Surrogate-model predictions

## CaAu₂Al₃ intermetallic (Cmcm)
ML-r²SCAN results
elastic stiffness C12: 62 GPa

## C₁₃H₁₀ClN₃O₃ (P1̄)
ML-r2SCAN+rVV10 results
elastic stiffness C12: 10 GPa

## La₉Ga₃Fe₉Ru₃Pt₂ (I4̄m2)
ML-r²SCAN results
elastic stiffness C12: 56 GPa

## Er4Ga4Fe9Co7 (C2/m)
ML-r²SCAN results
elastic stiffness C12: 93 GPa

## Mg3CdS2 (Immm)
ML-r²SCAN results
elastic stiffness C12: 30 GPa

## Zr₃Ti₃Ni₄H₂Pd₇Rh₃ (P4mm)
ML-r²SCAN results
elastic stiffness C12: 153 GPa

## ScMg₂In₃ intermetallic (P4/mmm)
ML-r²SCAN results
elastic stiffness C12: 39 GPa

## CrRu₂Au intermetallic (P4/mmm)
ML-r²SCAN results
elastic stiffness C12: 143 GPa